crystal; symmetry; case; functional; remark; result
Ni(BrO3)2; P21; -; ML-r2SCAN+U; -; B0 30.8 GPa
amorphous Si60Ga15B15Al10 oxide; -; -; ML-r2SCAN+rVV10; a learned potential made the glass; modulus of elasticity 60 GPa
rhombohedral Bi2CoSnO6; R3, #146; -; ML-r2SCAN+U; -; formation enthalpy -1.50 eV per atom
Li10Nb2Al6O17; P-1; -; ML-DFT-r2SCAN; -; hole effective mass 4.8 m_e
trigonal Ni13Ga3Ge6; P3121, #152; -; ML-DFT-r2SCAN; -; formation enthalpy -0.28 eV per atom
YNbO4; I41/a; F on O's site, in the growth that favours it most; ML-r2SCAN with HSE06 band edges; further charges may be stable; defect formation energy with EF halfway between the VBM and CBM -0.31 eV
monoclinic Tm2Ta3Ge4; P21/c, #14; -; ML-DFT-r2SCAN; -; formation enthalpy -0.72 eV per atom
Co-doped Ti at 600 K; -; -; ML-DFT-r2SCAN; -; Gibbs energy of GB segregation -0.66 eV
cubic Te; Fm-3m, #225; dilute Ti impurity; ML-DFT-r2SCAN; -; solution enthalpy referenced to the pure solute element -1.80 eV
Pt2Bi3Te; P-3m1; -; ML-DFT-r2SCAN; -; estimated energy gap 0.00 eV
monoclinic KBiP2S6; Pm, #6; 300 K; ML-r2SCAN+rVV10; -; isotope-pure lattice thermal conductivity (LTC) 0.62 W/m-K
hexagonal La3MnGaS7; P63, #173; -; ML-DFT-r2SCAN; -; elastic shear modulus 31.0 GPa
NbGa3 in contact with Si (100), with P segregation; -; -; ML-DFT-r2SCAN; -; interfacial energy γ 1.02 J m-2
monoclinic CuBe(SeO4)2; P21/c, #14; -; ML-r2SCAN and HSE06; -; ε∞ 2.90
interface of In0.125Ga0.875As with In0.5Ga0.5P (substrate: GaAs(001)); -; -; ML-HSE06 + spin-orbit coupling; this method failed a lab check; Ec(In0.5Ga0.5P) - Ec(In0.125Ga0.875As) 0.32 eV
RbKAgBr3; P21/m; (10-1) surface, from the bulk band edges; ML-r2SCAN+rVV10; -; ionization potential 5.04 eV
triclinic W7N; P-1, #2; -; ML-DFT-r2SCAN; -; formation enthalpy -0.03 eV per atom
orthorhombic SrGa2F8; Cmmm, #65; -; ML-DFT-HSE06; -; estimated energy gap 7.73 eV
V (110)/YF3 (010) interface; -; -; ML-r2SCAN+rVV10 with HSE06 band edges; -; Schottky barrier Φn 3.31 eV
triclinic NaLiAc2C2H10; P-1, #2; -; ML-r2SCAN+rVV10; -; hole effective mass 1.70 m_e
rhombohedral CdInSnMoO6(10-11) surface; R3, #146; -; ML-r2SCAN+U; -; specific surface energy 1.32 J m-2
hexagonal La (0001) on a zinc-blende BN (100) substrate; -; -; ML-r2SCAN+rVV10; this method failed a lab check; W_sep 3.71 J m-2
orthorhombic Ni15Bi5H40O4; Amm2, #38; -; ML-DFT-HSE06; -; estimated energy gap 0.00 eV
tetragonal ZrNb4Mn5; P4/mmm, #123; -; ML-DFT-r2SCAN; -; intraband plasma frequency 4.22 eV